Surrogate-model predictions for possibly hypothetical materials:

When CaKInF6 [P4_2nm, No. 102] is calculated with ML-DFT (r2SCAN) (remark: without LO-TO splitting), the top zone-centre optical mode is 529 cm⁻¹.